Formula & Functional & Remark & Φ$_m$,eff [eV] \\
\hline
Ir$_3$Ru deposited on a-Al$_2$O$_3$ & ML-DFT (r2SCAN) & a learned potential made the glass; this method failed a lab check & 4.87 \\
crystalline TiWC$_2$ deposited on a-HfO$_2$, with 2 interfacial O atoms per nm² & ML-DFT (r2SCAN) & a learned potential made the glass; this method failed a lab check & 5.13 \\
CoNi deposited on a-ZrO$_2$, with 4.5 interfacial O atoms per nm² & ML-DFT (r2SCAN) & a learned potential made the glass; this method failed a lab check & 4.98 \\
crystalline Ti$_3$Mo deposited on a-HfO$_2$ & ML-DFT (r2SCAN) & a learned potential made the glass; this method failed a lab check & 3.64 \\
crystalline RuPtC$_2$ deposited on a-Al$_2$O$_3$ & ML-DFT (r2SCAN) & a learned potential made the glass; this method failed a lab check & 4.68 \\
crystalline tantalum trialuminide deposited on a-HfO$_2$ & ML-DFT (r2SCAN) & a learned potential made the glass; this method failed a lab check & 3.63 \\
CoIr on amorphous SiO2 & ML-DFT (r2SCAN) & a learned potential made the glass; this method failed a lab check & 4.73 \\
Mo$_3$Sc deposited on a-ZrO$_2$ & ML-DFT (r2SCAN) & a learned potential made the glass; this method failed a lab check & 3.71 \\
Zn$_3$Hf deposited on a-SiO$_2$ & ML-DFT (r2SCAN) & a learned potential made the glass; this method failed a lab check & 3.93 \\
crystalline tantalum carbide deposited on a-HfSiO$_4$ & ML-DFT (r2SCAN) & a learned potential made the glass; this method failed a lab check & 4.24 \\
crystalline Ta$_3$HfN$_4$ deposited on a-HfO$_2$, with 7 interfacial O atoms per nm² & ML-DFT (r2SCAN) & a learned potential made the glass; this method failed a lab check & 4.72 \\
WSi deposited on a-HfO$_2$, with 7 interfacial O atoms per nm² & ML-DFT (r2SCAN) & a learned potential made the glass; this method failed a lab check & 4.24 \\
LaCo deposited on a-ZrO$_2$ & ML-DFT (r2SCAN) & a learned potential made the glass; this method failed a lab check & 3.56 \\
VBa deposited on a-Al$_2$O$_3$ & ML-DFT (r2SCAN) & a learned potential made the glass; this method failed a lab check & 3.25 \\
crystalline TaZrN$_2$ deposited on a-HfSiO$_4$, with 2 interfacial O atoms per nm² & ML-DFT (r2SCAN) & a learned potential made the glass; this method failed a lab check & 5.16 \\
AgGa deposited on a-ZrO$_2$ & ML-DFT (r2SCAN) & a learned potential made the glass; this method failed a lab check & 3.96 \\
V$_3$Ta deposited on a-Al$_2$O$_3$, with 7 interfacial O atoms per nm² & ML-DFT (r2SCAN) & a learned potential made the glass; this method failed a lab check & 4.25 \\
crystalline Ni$_3$RuN$_4$ deposited on a-HfO$_2$, with 4.5 interfacial O atoms per nm² & ML-DFT (r2SCAN) & a learned potential made the glass; this method failed a lab check & 5.11 \\
crystalline MnYC$_2$ deposited on a-HfO$_2$, with 4.5 interfacial O atoms per nm² & ML-DFT (r2SCAN) & a learned potential made the glass; this method failed a lab check & 3.64 \\
BaNb deposited on a-Al$_2$O$_3$, with 2 interfacial O atoms per nm² & ML-DFT (r2SCAN) & a learned potential made the glass; this method failed a lab check & 3.09 \\
IrY deposited on a-ZrO$_2$ & ML-DFT (r2SCAN) & a learned potential made the glass; this method failed a lab check & 3.62 \\
Sc$_3$Be deposited on a-ZrO$_2$ & ML-DFT (r2SCAN) & a learned potential made the glass; this method failed a lab check & 3.61 \\
W$_3$Ir deposited on a-Al$_2$O$_3$, with 7 interfacial O atoms per nm² & ML-DFT (r2SCAN) & a learned potential made the glass; this method failed a lab check & 5.11 \\
Ni3Ta on amorphous Al2O3 & ML-DFT (r2SCAN) & a learned potential made the glass; this method failed a lab check & 4.23 \\
crystalline TiZrN$_2$ deposited on a-Al$_2$O$_3$ & ML-DFT (r2SCAN) & a learned potential made the glass; this method failed a lab check & 3.21 \\
Sn$_3$Be deposited on a-SiO$_2$ & ML-DFT (r2SCAN) & a learned potential made the glass; this method failed a lab check & 4.01 \\
Ta$_3$Ca deposited on a-HfO$_2$, with 2 interfacial O atoms per nm² & ML-DFT (r2SCAN) & a learned potential made the glass; this method failed a lab check & 3.37 \\
crystalline Au$_3$Sc deposited on a-Al$_2$O$_3$ & ML-DFT (r2SCAN) & a learned potential made the glass; this method failed a lab check & 4.24 \\
PdSr deposited on a-SiO$_2$ & ML-DFT (r2SCAN) & a learned potential made the glass; this method failed a lab check & 2.92 \\
MoSr deposited on a-SiO$_2$ & ML-DFT (r2SCAN) & a learned potential made the glass; this method failed a lab check & 2.94 \\
Ru$_3$In deposited on a-SiO$_2$ & ML-DFT (r2SCAN) & a learned potential made the glass; this method failed a lab check & 4.20 \\
HfZr on amorphous Al2O3 with 4.5 O/nm² between them & ML-DFT (r2SCAN) & a learned potential made the glass; this method failed a lab check & 3.63 \\